Surrogate-model predictions

Calculations on the Hf_Zr substitutional defect as a nearest neighbour of Y occupying one Zr site in zircon, ZrSiO4 with ML-predicted HSE06 yield a complex binding energy with E_F at the valence band's top of 0.1 eV.
With ML-estimated HSE06, we obtain for interstitial W with charge +2 in GeO2 (rutile) a diffusion barrier of 1.83 eV.
Calculations on the first-neighbour pair formed by an interstitial Si atom and Na at an interstitial site in α-quartz SiO2 with ML-HSE06 (remark: shallow levels aren't counted) yield a transition level above valence band (+1/0) of 4.97 eV.
With ML-HSE06, we obtain for a complex of Ga at a site normally held by Hf and one O atom in an interstitial position at nearest-neighbour separation in HfZrO4 (space group Pc) (an ordered alloy) a binding energy evaluated at mid-gap of 0.14 eV.
Calculations on Ga on P's site next to interstitial Ni in zinc-blende InP (space group F-43m) with ML-predicted HSE06 (remark: shallow levels aren't counted) yield a location of ε(+1/0) above the valence band edge of 0.45 eV.
With estimated HSE06, we obtain for Al on Si's site next to Na on Si's site in 4H-SiC (remark: shallow levels aren't counted) a (-3/-4) level measured from the valence band maximum of 2.69 eV.
With ML-r2SCAN, we obtain for the S interstitial carrying total charge +2 in Si2N2O (space group Cmc21) (orthorhombic) a migration enthalpy of 0.99 eV.
With ML-estimated HSE06, we obtain for Sc_Be + V_Be complex carrying total charge -1 in wurtzite BeO a migration enthalpy of 2.33 eV.
Calculations on beryllium replacing a zirconium atom next to nitrogen at an oxygen site in monoclinic ZrO2 with ML-HSE06 (remark: shallow levels aren't counted) yield a location of ε(0/-3) above the valence band edge of 2.71 eV.
With estimated r2SCAN, we obtain for Cr atom at an interstitial site carrying total charge +3 in Si (space group Fd-3m) (diamond-cubic) a long-range migration barrier of 1.33 eV.
Calculations on Se atom at an interstitial site in charge state +2 in hexagonal La2O3 with estimated HSE06 yield an activation energy for migration of 1.27 eV.
With ML-predicted HSE06, we obtain for the Cu_i defect with one Cu atom in an interstitial position as its nearest neighbour in bixbyite Y2O3 a binding energy of the pair in charge state -2 of 0.27 eV.
Calculations on the Fe_Ce-Ni_Ce complex in ceria (CeO2) (space group Fm-3m) with estimated HSE06 (remark: shallow levels aren't counted) yield an energy of the 0/-1 transition below the conduction band bottom of 2.1 eV.
With estimated HSE06, we obtain for Pd on C's site next to a vacancy of C in C (space group Fd-3m) (remark: shallow levels aren't counted) an energy of the -1/-2 transition above the valence band top of 4.02 eV.
With estimated HSE06, we obtain for substitutional Ga on the Se site as a nearest neighbour of substitutional Sr on the Zn site in zinc-blende ZnSe (space group F-43m) a complex binding energy with E_F at the conduction band's bottom of 0.05 eV.
Calculations on Ti on Hf's site next to interstitial Cu in monoclinic HfO2 with ML-predicted HSE06 yield a fixed-charge binding energy (q = 0) of 0.8 eV.
Calculations on Ge on B's site next to Nb on B's site in hexagonal BN with ML-HSE06 yield a charge-neutral pair binding energy of 1.25 eV.
With ML-estimated HSE06, we obtain for one Nb atom in place of a host Sc atom next to the P_Sc substitutional defect in cubic Sc2O3 a binding energy (positive if they attract) (Nb_Sc(+1) + P_Sc(0) → Nb_Sc–P_Sc(+1)) of 0.8 eV.
Calculations on the Be_Al-Cl_O pair in sapphire (Al2O3) with ML-estimated HSE06 yield a binding energy evaluated at the conduction band's bottom of 0.9 eV.
With estimated HSE06, we obtain for Hf migration by the vacancy mechanism in BAs (space group F-43m) (zinc-blende, on B's site, paired with a vacancy of B, charge 0) a migration barrier of 4.11 eV.
With ML-HSE06, we obtain for a nearest-neighbor pair of interstitial chromium and a platinum atom occupying a germanium site in zinc-blende SiGe (an ordered alloy) (remark: shallow levels aren't counted) a thermodynamic +1/0 level above the valence band of 0.29 eV.
Calculations on substitutional nitrogen on the oxygen sublattice beside a Br_O substitution in wurtzite ZnO with ML-predicted HSE06 yield an association energy for Br_O(+1) + N_O(0) → Br_O–N_O(+1) of 0.16 eV.
With estimated HSE06, we obtain for an In atom occupying a Ga site next to interstitial Mn in β-Ga2O3 a complex binding energy for total charge 0 of 0.06 eV.
With surrogate HSE06, we obtain for As occupying one N site and the V_Al defect side by side in wurtzite AlN a binding energy (positive if they attract) (As_N(0) + v_Al(-2) → As_N–v_Al(-2)) of 2.56 eV.